A fitted model's guesses (not calculations).

At the ML-DFT-r2SCAN level, Ag2Nb4O7(SO3)4 (space group P-1) shows an electron effective mass m* of 4.1 mₑ.
At the ML-DFT-r2SCAN level, the (110) Na3Ca3TaSiO5 surface (space group C2/c, monoclinic) shows an ionization potential (IP) of 2.19 eV.
According to ML-r2SCAN+rVV10, amorphous Hf55C45 oxide (remark: a learned potential made the glass) has a modulus of elasticity in tension of 92 GPa.
At the ML-DFT-r2SCAN level, crystalline Ta3Ir on amorphous ZrO2 with 7 O/nm² between them (remark: a learned potential made the glass; this method failed a lab check) shows an effective work function of 4.02 eV.
At the ML-r2SCAN+rVV10 with HSE06 band edges level, a RbN3(101) [I4/mcm]/ZnGa2O4(100) [Fd-3m] stack shows a VBM of the film relative to the substrate of 1.33 eV.
At the ML-r2SCAN+rVV10 level, a-Zr0.83Al0.17OxNy (N/(N+O) = 0.5) (remark: a learned potential made the glass) shows a per-atom formation energy of -2.55 eV/atom.
According to ML-r2SCAN+rVV10, MgAl2O4(110) [Fd-3m] covered by Ca2SnO4(010) [Pbam] (remark: this method failed a lab check) has an ideal work of separation (W_sep) of 2.23 J m-2.
At the ML-DFT-HSE06 level, the (100) C4H8N2O4 surface (space group Pbca, orthorhombic) (from the bulk band edges) shows an ionization potential (IP) of 7.20 eV.
At the ML-DD-RSH-CAM level, a Si-on-N substitution (Si_{N}) in Hf8Sn7O32N (space group Fmmm, orthorhombic) (remark: further charges may be stable) shows a (0/1-) acceptor level above the valence band of 2.28 eV.
At the ML-r2SCAN+rVV10 on a learned potential's paths level, migration of the S interstitial in Tb2CdS4 (space group Pnma, orthorhombic) (path: the easiest) shows an E_mig of 0.69 eV.
At the ML-DFT-r2SCAN level, dilute-limit In incorporation in Pt shows a solution energy referenced to the solute's elemental chemical potential of -1.69 eV.
According to ML-DFT-r2SCAN, SrNiSc2S6 (space group C2/m, monoclinic) has a predicted VBM–CBM gap of 0.67 eV.